Machine-learning estimates, not calculations

compound & symmetry & system & method & remark & charge-state transition level (0/-1) referenced to the VBM [eV] \\
\hline
polar orthorhombic HfO$_2$ & Pca2$_1$, no. 29 & Y–Mn defect pair (Y$_{\mathrm{Hf}}$–Mn$_{\mathrm{Hf}}$) & surrogate DFT-HSE06 & shallow levels aren't counted & 1.42 \\